trigonal LaTiTaO6 (P312, No. 149)
functional: ML-DFT (r2SCAN)
electron-polaron binding energy Eb: 392 meV

rhombohedral Sr3SnIrO6 (R-3c, No. 167)
functional: ML-DFT (r2SCAN)
electron-polaron binding energy Eb: 128 meV

orthorhombic NaNdO2 (Pnma, No. 62)
functional: ML-DFT (r2SCAN)
electron-polaron binding energy Eb: 155 meV

orthorhombic CsCuPuSe3 (Cmcm, No. 63)
functional: ML-r2SCAN+rVV10 and r2SCAN
electron-polaron binding energy Eb: 42 meV

trigonal Ca2MgS3 (P-3m1, No. 164)
functional: ML-DFT (r2SCAN)
electron-polaron binding energy Eb: 76 meV

tetragonal Mg6Sc6As3AuSe21 (I-4, No. 82)
functional: ML-r2SCAN+rVV10 and r2SCAN
electron-polaron binding energy Eb: 32 meV

monoclinic ordered Rb0.5K0.5FeS2 (C2/c, No. 15)
functional: ML-DFT (r2SCAN)
electron-polaron binding energy Eb: 86 meV

Rb2KAl3F12 (R-3m)
functional: ML-DFT (r2SCAN)
electron-polaron binding energy Eb: 225 meV

tetragonal Ag5(PO4)S (P4/nmm, No. 129)
functional: ML-DFT (r2SCAN)
electron-polaron binding energy Eb: 40 meV

tetragonal Lu5Al5Sb6Te6 (P-4, No. 81)
functional: ML-r2SCAN+rVV10 and r2SCAN
electron-polaron binding energy Eb: 11 meV

ZnH4Si4O4 (C2/c)
functional: ML-DFT (r2SCAN)
electron-polaron binding energy Eb: 144 meV

triclinic SnZr3O8 (P-1, No. 2)
functional: ML-DFT (r2SCAN)
electron-polaron binding energy Eb: 198 meV

cubic HfAuIn (F-43m, No. 216)
functional: ML-DFT (r2SCAN)
electron-polaron binding energy Eb: 0 meV

Sn16TeS31 (R3m)
functional: ML-DFT (r2SCAN)
electron-polaron binding energy Eb: 29 meV

NaHoHf2O6 (Imm2)
functional: ML-DFT (r2SCAN)
electron-polaron binding energy Eb: 177 meV

monoclinic BePtBr6 (P21/m, No. 11)
functional: ML-r2SCAN+rVV10 and r2SCAN
electron-polaron binding energy Eb: 38 meV

tetragonal ordered BeSiAs0.5P1.5 (I-42d, No. 122)
functional: ML-DFT (r2SCAN)
electron-polaron binding energy Eb: 9 meV

cubic BeHg7Se8 (F-43m, No. 216)
functional: ML-DFT (r2SCAN)
electron-polaron binding energy Eb: 1 meV

rhombohedral FrGaO2 (R-3c, No. 167)
functional: ML-DFT (r2SCAN)
electron-polaron binding energy Eb: 84 meV

hexagonal WRu2Se6 (P-6m2, No. 187)
functional: ML-r2SCAN+rVV10 and r2SCAN
electron-polaron binding energy Eb: 2 meV

monoclinic NdBiO3 (C2/c, No. 15)
functional: ML-DFT (r2SCAN)
electron-polaron binding energy Eb: 125 meV

cubic Na2Pb2O3 (I213, No. 199)
functional: ML-DFT (r2SCAN)
electron-polaron binding energy Eb: 72 meV

monoclinic BiInAl2S6 (C2/c, No. 15)
functional: ML-r2SCAN+rVV10 and r2SCAN
electron-polaron binding energy Eb: 51 meV

rhombohedral Ba4As2WO12 (R3m, No. 160)
functional: ML-DFT (r2SCAN)
electron-polaron binding energy Eb: 249 meV

monoclinic ordered AgAlTe1.5S0.5 (C2, No. 5)
functional: ML-r2SCAN+rVV10 and r2SCAN
electron-polaron binding energy Eb: 9 meV

orthorhombic ScTaNbO2N3 (Cmc21, No. 36)
functional: ML-DFT (r2SCAN)
electron-polaron binding energy Eb: 133 meV

hexagonal WFe2Se6 (P-6m2, No. 187)
functional: ML-r2SCAN+rVV10 and r2SCAN
electron-polaron binding energy Eb: 3 meV

tetragonal ordered Mg0.2Zn0.8O (I-4m2, No. 119)
functional: ML-DFT (r2SCAN)
electron-polaron binding energy Eb: 63 meV

triclinic Mo2Se5 (P1, No. 1)
functional: ML-r2SCAN+rVV10 and r2SCAN
electron-polaron binding energy Eb: 5 meV

FrErZnS3 (Cmcm)
functional: ML-r2SCAN+rVV10 and r2SCAN
electron-polaron binding energy Eb: 60 meV

tetragonal Zn5Ga6Au4Se20 (I-4, No. 82)
functional: ML-r2SCAN+rVV10 and r2SCAN
electron-polaron binding energy Eb: 8 meV

orthorhombic RbLaZnSe3 (Cmcm, No. 63)
functional: ML-r2SCAN+rVV10 and r2SCAN
electron-polaron binding energy Eb: 37 meV